Task: estimate the ML-RPBE result for a CaLiPt4AuSn(001) slab [Pmmn].
Answer: RPBE adsorption energy of OH -0.2 eV

Q: What does ML-RPBE give for the (112) facet of yttrium zirconium arsenide Y2ZrAs3 [I4/mmm]?
A: The RPBE adsorption energy of CO is -0.6 eV.

Task: estimate the ML-DFT-r2SCAN result for the (010) facet of vanadium manganese boride VMnB3 [Cmcm].
Answer: r²SCAN adsorption energy of CO -1.5 eV

Task: estimate the ML-DFT-r2SCAN result for the (310) facet of lanthanum silicide La3Si2 [P4/mbm].
Answer: adsorption energy E_ads of C at the r2SCAN level 1.3 eV

Task: estimate the ML model of the study of adsorption in HSE06+D4 (starting from r2SCAN's structures) result for the (331) facet of dysprosium erbium sulfide DyEr6S8 [Fm-3m].
Answer: E_ads(H) from HSE06+D4 -0.6 eV

Task: estimate the ML-RPBE result for the (110) surface of HfBa4Au4 [I4/mmm].
Answer: energy of oxygen adsorption with the revised Perdew–Burke–Ernzerhof (RPBE) functional -1.8 eV

Q: What does ML-DFT-r2SCAN give for the (101) facet of Sr3Cu11 intermetallic [Immm]?
A: The r²SCAN adsorption energy of H2O is -0.8 eV.

Q: What does ML-RPBE give for the (30-1) facet of hafnium zirconium molybdenum carbide Hf6Zr12Mo10C5 [C2]?
A: The energy of nitrogen adsorption with the revised Perdew–Burke–Ernzerhof (RPBE) functional is -2.8 eV.